KClO3 [R3m] by ML-r2SCAN => largest longitudinal e 0.48 C/m²
triclinic La2In4AgPdRh2 [P1] by ML-r2SCAN => lowest plasma frequency 2.96 eV
As3Se [P4/mmm] by ML-r²SCAN+rVV10 (remark: probably metallic, and in good metals electrons carry most of the heat) => minimum lattice thermal conductivity 0.648 W/(m K)
hexagonal BaZnAl [P-6m2] by ML-r2SCAN => resistivity times mean free path 18.7 ×10⁻¹⁶ Ω m²
chalcopyrite BeGeAs2, antimony on the germanium site (Sb_Ge), in the growth that favours it most by ML-r²SCAN with HSE06 band edges (remark: further charges may be stable) => formation energy with Fermi level at valence band top (charge +1) 0.31 eV
Ti3Re8Ir3O14 [Cmmm] by ML-r2SCAN => Poisson ratio 0.297
tetragonal MgNi3Zn2 [P4/mmm] by ML-r2SCAN => unscreened plasma energy of free electrons 5.69 eV
monoclinic BaSi2O5 [C2/c], nitrogen on the oxygen site (N_O), in the growth that favours it most by ML-r²SCAN with HSE06 band edges (remark: further charges may be stable) => formation energy with Fermi level at valence band top (charge 0) 2.56 eV